Surrogate-model predictions

Within ML-estimated HSE06, Al on Ge's site next to In on Ge's site in diamond-cubic Ge (Fd-3m) is found to have an association energy (positive = bound) for (Al$_\text{Ge}$–In$_\text{Ge}$)$^{0}$ from Al$_\text{Ge}^{-}$ + In$_\text{Ge}^{-}$ + 2 h⁺ of -0.12 eV.